Values estimated by a neural network for possibly hypothetical materials

| Formula | Symmetry | Case | Method | Remark | Result |
|---|---|---|---|---|---|
| SiO2/HfO2 (amorphous, oxide dipole layer with Yb/Ce = 75/25) | - | - | ML-r2SCAN meta-GGA | a learned potential made the glass; this method failed a lab check; the HfO2 is largely crystalline | gate threshold voltage shift -0.298 V |
| Sc2Sr2C5 | No. 12 | neutral C vacancy (VC), carbon-rich environment | ML-r2SCAN meta-GGA | - | energy of formation 1.40 eV |